Neural-network predictions (not simulated directly):

Zr4Mn2SiGe3 in P4/mbm
functional: ML-r2SCAN
Poisson's ratio (μ): 0.226

ordered InSb$_{0.75}$P$_{0.25}$ in Pmm2
functional: ML-r²SCAN+rVV10
Poisson's ratio (μ): 0.285

Na$_2$SrP$_4$O$_{12}$ in P4/nbm
functional: ML-r2SCAN
Poisson's ratio (μ): 0.245

Bi$_5$Rh$_2$In$_4$ in Pbam
functional: ML-r2SCAN
Poisson's ratio (μ): 0.332

C$_{14}$H$_{14}$Ni$_2$I$_2$N$_4$ in P$\bar{1}$
functional: ML-r²SCAN+rVV10
Poisson's ratio (μ): 0.300

CuCaRh in P4/nmm
functional: ML-r2SCAN
Poisson's ratio (μ): 0.308

Bi$_4$OSe$_5$ in C2/m
functional: ML-r²SCAN+rVV10
Poisson's ratio (μ): 0.277

In$_2$Ni$_3$Ge in R$\bar{3}$m
functional: ML-r2SCAN
Poisson's ratio (μ): 0.301

CaLaPt2Si2 in P-3m1
functional: ML-r2SCAN
Poisson's ratio (μ): 0.346

Mg$_3$Pd$_2$Zn$_2$ in P$\bar{6}$m2
functional: ML-r2SCAN
Poisson's ratio (μ): 0.343

Zn$_4$Ir$_2$GaSi in P$\bar{4}$2m
functional: ML-r2SCAN
Poisson's ratio (μ): 0.331

RaZrV$_2$O$_8$ in P$\bar{3}$m1
functional: ML-r2SCAN
Poisson's ratio (μ): 0.317

In$_3$BiAs$_4$Se$_9$S$_3$ in P2$_1$
functional: ML-r²SCAN+rVV10
Poisson's ratio (μ): 0.271

NaCuScTe$_2$Se in Cmcm
functional: ML-r²SCAN+rVV10
Poisson's ratio (μ): 0.320

Lu$_3$Ag$_2$ in P4/mbm
functional: ML-r2SCAN
Poisson's ratio (μ): 0.366

Sc2BiSe2 in I4/mmm
functional: ML-r2SCAN
Poisson's ratio (μ): 0.293